Note: every value here is a machine-learned estimate of the named method's result; none was calculated or measured. Some random noise has been added.

Property: impurity-modified work of separation; system: Au(111) in contact with rock salt-type BaO(001) across an interface containing an amount of B equivalent to 0.60 ML (remark: not checked against measurements); ML-predicted r2SCAN value: 1.99 J/m2.
The table lists the ML-predicted r2SCAN best-site segregation energy for the C-on-Si substitution at the interface of ScGa3 on Si(110) (remark: an idealized interface) as -0.88 eV.
As for F at an interstitial site at the boundary between Si(110) and a film of RhSi (FeSi type) (remark: an idealized interface), the segregation energy (energy change on moving the dopant from inside the semiconductor to its most stable interface site) with ML-predicted r2SCAN comes out at about -1.6 eV.
Applied to a complex of one vacancy and one Te and one Zn on adjoining lattice sites in germanium, ML-predicted HSE06 gives the total association energy (energy released when the vacancy and all dopants come together, all species neutral) as about 3.4 eV.
Method: ML-predicted HSE06; property: incremental interstitial binding energy; structure: the vacancy-dopant cluster Be3V in germanium with a single Cr interstitial attached (remark: all defects neutral); value: 2.1 eV.
With exchange and correlation described by ML-predicted r2SCAN+rVV10, the film-substrate work of separation (including relaxation, with the impurity remaining on the surface where it is more stable) for Pd(001) deposited over a sheet density of 9.6e14 B atoms per cm² on RuO2(101) (rutile structure) (remark: this method has passed no lab check, and failed one on pairs that react) is about 2.80 J/m².
As for a film of Na(110) on SnO(001) (litharge structure) with 3.5e14 C atoms per square centimetre at the interface (remark: this method failed a lab check: a work of adhesion's change between two substrates), the interfacial work of separation (both surfaces relaxed, impurity retained by the one that binds it more strongly) with ML-predicted r2SCAN+rVV10 comes out at about 0.50 J/m².
Note that the ML-predicted HSE06 complex binding energy (sum of the two neutral formation energies minus that of the neutral pair) for substitutional Ta on the Be site paired with a vacant O site at nearest-neighbour distance in BeO is 0.9 eV.
